Surrogate-model predictions

Within ML-HSE06, the first-neighbour pair formed by As substituting for Hf and the Sb_Zr substitutional defect in Hf0.5Zr0.5O2 in hafnia's polar orthorhombic form, with Hf and Zr in alternate (001) planes (remark: shallow levels aren't counted) is found to have a (+2/0) level measured from the valence band maximum of 3.28 eV. Within surrogate r2SCAN, P in interstitial configuration carrying total charge -1 in AlAs (F-43m) (zinc-blende) is found to have an energy barrier for diffusion (excluding formation) of 0.94 eV. Within ML-HSE06, Re on Hf's site next to a vacancy of Hf in polar orthorhombic HfO2 (Pca21) (remark: shallow levels aren't counted) is found to have a -5/-6 level, VBM-referenced of 5.59 eV. An extra K atom between lattice sites immediately neighbouring one B atom in place of a host Ge atom in SiGe, ordered as zinc blende (the real alloy is random) was studied in ML-predicted HSE06, where its charge-conserving binding energy for B_Ge(-1) + K_i(+1) → B_Ge–K_i(0) equals 0.32 eV. Within ML-estimated HSE06, Sc at a site normally held by In paired with the V_In defect at nearest-neighbour distance in bixbyite In2O3 (Ia-3) (remark: shallow levels aren't counted) is found to have a transition level above valence band (+1/0) of 1.02 eV. Within ML-predicted HSE06, one Li atom in an interstitial position and the Cr interstitial side by side in diamond cubic Si (Fd-3m) is found to have a binding energy associated with Cr_i(+1) + Li_i(+1) → Cr_i–Li_i(+2) of -0.17 eV. Within ML-HSE06, the nearest-neighbour configuration of a single Be interstitial and one Cl atom in an interstitial position in 2H-WSe2 (remark: shallow levels aren't counted) is found to have a +3/+1 charge-state transition energy above the VBM of 0.28 eV. Within estimated r2SCAN, Cd_int in charge state 0 in LiTaO3 (rhombohedral) is found to have a migration barrier of 0.95 eV. Ba on La's site next to N on O's site in rhombohedral perovskite LaAlO3 was studied in ML-estimated HSE06, where its neutral binding energy equals 1.25 eV. Substitutional Ga on the P sublattice next to Te substituting for P in zinc-blende InP was studied in ML-predicted HSE06, where its association energy for Ga_P(-2) + Te_P(+1) → Ga_P–Te_P(-1) equals 0.52 eV. Within ML-predicted HSE06, zinc substituting for gallium paired with interstitial iron in wurtzite GaN (P63mc) is found to have a complex binding energy for total charge +1 of 1.55 eV. Within surrogate HSE06, a hydrogen atom at an interstitial site beside an yttrium atom occupying a carbon site in diamond (C) is found to have a binding energy evaluated at mid-gap of 2.89 eV. The interstitial Ti atom with charge 0 in tetragonal ZrO2 was studied in estimated r2SCAN, where its migration barrier equals 1.83 eV. Within estimated HSE06, Br on O's site next to interstitial Cl in theta-Al2O3 (C2/m) (remark: shallow levels aren't counted) is found to have a transition level above valence band (+2/+1) of 1.86 eV. A vanadium interstitial next to a vanadium interstitial in beta-Si₃N₄ was studied in ML-HSE06, where its binding energy (isolated defects minus complex) for vanadiumᵢ⁰ + vanadiumᵢ⁺ ⇌ (vanadiumᵢ–vanadiumᵢ)⁺ equals 1.61 eV. Within ML-predicted HSE06, the Ge_Mg-Sn_Mg complex in rock-salt MgO is found to have a binding energy for E_F pinned at the valence band's top of -1.66 eV. Ge on the O site paired with substitutional Nb on the Ge sublattice in rutile GeO2 was studied in ML-predicted HSE06, where its binding energy (positive if they attract) (Ge_O(-2) + Nb_Ge(+1) → Ge_O–Nb_Ge(-1)) equals 1.39 eV. Within ML-estimated HSE06, a complex of interstitial C and an extra O atom between lattice sites at nearest-neighbour separation in cubic Y2O3 (Ia-3) is found to have a pair binding energy at total charge 0 of 2.26 eV. Na on Al's site next to interstitial H in wurtzite AlN was studied in estimated HSE06 (remark: shallow levels aren't counted), where its transition level above valence band (-1/-3) equals 4.81 eV. A nearest-neighbor pair of interstitial Zn and substitutional Ca on the Zn sublattice in InGaZnO4 (P2/m) (an ordered alloy) was studied in ML-estimated HSE06, where its binding energy (positive if they attract) (Ca_Zn(0) + Zn_i(+3) → Ca_Zn–Zn_i(+3)) equals 0.3 eV. H at an interstitial site with B on the W sublattice as its nearest neighbour in bulk 2H-WS2 was studied in ML-HSE06, where its reaction energy gain for B_W(-1) + H_i(+1) → B_W–H_i(0) equals 1.47 eV. W in interstitial configuration, q = +2 in wurtzite BeO was studied in estimated HSE06, where its migration barrier equals 2.12 eV. Within surrogate r2SCAN, Ba hopping via vacancies in Al (Fm-3m) (fcc, on Al's site, paired with a vacancy of Al) is found to have a migration barrier of 1.42 eV. Within ML-predicted HSE06, Ag on Sn's site next to Re on Sn's site in rutile SnO2 (P42/mnm) (remark: shallow levels aren't counted) is found to have a +1/0 level, VBM-referenced of 1.21 eV. Within ML-predicted r2SCAN, the S_Te–V_Te complex in the -2 charge state in zinc-blende CdTe is found to have a migration barrier of 1.8 eV. The Cl_O-N_O complex in ZrSiO4 (I41/amd) was studied in estimated HSE06, where its association energy for Cl_O(+1) + N_O(0) → Cl_O–N_O(+1) equals 0.24 eV. Within ML-estimated HSE06, a nearest-neighbor pair of a vacancy on the Sr site and a Si_Sr substitution in tetragonal SrTiO3 (I4/mcm) (remark: shallow levels aren't counted) is found to have a (+2/0) level measured from the valence band maximum of 0.6 eV. The P_S-Sc_Mo pair in bulk 2H-MoS2 was studied in ML-predicted HSE06, where its binding energy with the Fermi level at the conduction band's bottom equals -0.98 eV. An extra Li atom between lattice sites paired with one As atom in place of a host Ga atom at nearest-neighbour distance in zinc-blende GaP was studied in estimated HSE06, where its fixed-charge binding energy for As_Ga(0) + Li_i(+1) → As_Ga–Li_i(+1) equals 0.34 eV. Fe at an interstitial site immediately neighbouring the B-on-Si substitution in 4H-SiC (P63mc) was studied in ML-HSE06, where its neutral complex dissociation energy equals 3.26 eV. Within ML-predicted HSE06, P on Ge's site next to interstitial K in diamond-cubic Ge is found to have a Fermi-level-dependent binding energy at the conduction band's bottom of 0.13 eV. Within surrogate HSE06, B on Si's site next to Nb on Si's site in α-quartz SiO2 (remark: shallow levels aren't counted) is found to have a ε(+1/0) measured down from the conduction band edge of 6.97 eV.